Estimates for ideal, clean interfaces

We ran ML-estimated r²SCAN+rVV10 on Au(100) [Fm-3m] on an AlB2(10-11) [P6/mmm] substrate and found that its work of separation is 2.42 J/m². When LaRh2(110) [Fd-3m] on a LaSn3(110) [Pm-3m] substrate is calculated with ML-estimated r²SCAN+rVV10, the work of separation is 2.78 J/m². When the interface between Zr(0001) and LiGaO2(010) is calculated with ML-estimated r²SCAN+rVV10 (remark: this method failed a lab check: a work of adhesion's change between two substrates), the work of separation is 3.38 J/m². When Nd(0001) [P63/mmc] on an Y2Si2O7(110) [C2/m] substrate is calculated with ML-estimated r²SCAN+rVV10 (remark: this method failed a lab check: work of separation), the work of separation is 1.1 J/m². When Pm-3m KHgF3(100) on F-43m ScNiSb(100) is calculated with ML-estimated r²SCAN+rVV10, the work of separation is 3.01 J/m². We ran ML-estimated r²SCAN+rVV10 on I4/mcm Ta2Ni(110) on Fm-3m PbS(111) (remark: this method failed a lab check: work of separation) and found that its work of separation is 3.05 J/m². When P63/mmc Zr(10-10) on P-6m2 MoC(10-10) is calculated with ML-estimated r²SCAN+rVV10, the work of separation is 5.39 J/m². When SrHg(110) [Pm-3m] on a TiRe(110) [Pm-3m] substrate is calculated with ML-estimated r²SCAN+rVV10, the work of separation is 2.42 J/m². We ran ML-estimated r²SCAN+rVV10 on Cmcm YSi(001) on P63/mmc Nb4AlC3(0001) and found that its work of separation is 2.99 J/m². When Ru2Si(001) [Pnma] on a TiAl(110) [P4/mmm] substrate is calculated with ML-estimated r²SCAN+rVV10, the work of separation is 4.12 J/m². When Ir(100) [Fm-3m] on a ZrTe(10-10) [P-6m2] substrate is calculated with ML-estimated r²SCAN+rVV10, the work of separation is 2.41 J/m². We ran ML-estimated r²SCAN+rVV10 on MgH2(100) [P42/mnm] on a GdAlO3(001) [Pnma] substrate and found that its work of separation is 1.94 J/m². We ran ML-estimated r²SCAN+rVV10 on the interface between Ba(110) and CoSi(110) (remark: this method has passed no lab check, and failed one on pairs that react) and found that its work of separation is 2.17 J/m². We ran ML-estimated r²SCAN+rVV10 on MoSi2(001) [I4/mmm] on a TaN(10-10) [P-6m2] substrate and found that its work of separation is 1.93 J/m². We ran ML-estimated r²SCAN+rVV10 on Ag(110) [Fm-3m] on a Pt2Si(100) [I4/mmm] substrate and found that its work of separation is 2.63 J/m². When Ru(10-10) [P63/mmc] on a TiB2(10-12) [P6/mmm] substrate is calculated with ML-estimated r²SCAN+rVV10, the work of separation is 4.88 J/m². When the interface between K(110) and YTaO4(010) is calculated with ML-estimated r²SCAN+rVV10 (remark: this method failed a lab check: a work of adhesion's change between two substrates), the work of separation is 0.64 J/m². We ran ML-estimated r²SCAN+rVV10 on Im-3m Na(100) on F-43m AlSb(110) (remark: this method failed a lab check: work of separation) and found that its work of separation is 0.8 J/m². We ran ML-estimated r²SCAN+rVV10 on I4/mmm Sr4As2O(001) on Fm-3m KCl(100) and found that its work of separation is 0.34 J/m². When TiC(100) [Fm-3m] on a SrS(100) [Fm-3m] substrate is calculated with ML-estimated r²SCAN+rVV10 (remark: this method failed a lab check: work of separation), the work of separation is 0.68 J/m². We ran ML-estimated r²SCAN+rVV10 on NdMg2(100) [Fd-3m] on a ZnTe(100) [F-43m] substrate (remark: this method failed a lab check: work of separation) and found that its work of separation is 1.93 J/m². When the interface between Sr(111) and La2O3(0001) is calculated with ML-estimated r²SCAN+rVV10 (remark: this method failed a lab check: a work of adhesion's change between two substrates), the work of separation is 0.71 J/m². We ran ML-estimated r²SCAN+rVV10 on R-3m PtCoO2(0001) on P-3m1 MgI2(0001) (remark: this method failed a lab check: work of separation) and found that its work of separation is 0.91 J/m². When Na(100) [Im-3m] on a TiGe2(111) [Fddd] substrate is calculated with ML-estimated r²SCAN+rVV10, the work of separation is 1.02 J/m². We ran ML-estimated r²SCAN+rVV10 on VP(10-10) [P63/mmc] on a Cs2HgO2(001) [I4/mmm] substrate (remark: this method failed a lab check: work of separation) and found that its work of separation is 0.36 J/m². When Fm-3m DyH2(111) on P63/mmc Ti2GaN(0001) is calculated with ML-estimated r²SCAN+rVV10, the work of separation is 2.51 J/m². When Cmcm SrSn(010) on Pm-3m HoTl(111) is calculated with ML-estimated r²SCAN+rVV10, the work of separation is 1.23 J/m². We ran ML-estimated r²SCAN+rVV10 on Ni3Sn4(001) [C2/m] on a BaPd(010) [Cmcm] substrate and found that its work of separation is 1.24 J/m². When Ca2Si(001) [Pnma] on a RuP2(010) [Pnnm] substrate is calculated with ML-estimated r²SCAN+rVV10, the work of separation is 1.74 J/m². When Pm(0001) [P63/mmc] on a V3Si(111) [Pm-3n] substrate is calculated with ML-estimated r²SCAN+rVV10, the work of separation is 3.42 J/m². We ran ML-estimated r²SCAN+rVV10 on Tl(10-11) [P63/mmc] on a Ca(111) [Fm-3m] substrate and found that its work of separation is 1.37 J/m². When PtSn(10-10) [P63/mmc] on a GeO2(101) [P42/mnm] substrate is calculated with ML-estimated r²SCAN+rVV10 (remark: this method failed a lab check: work of separation), the work of separation is 0.86 J/m².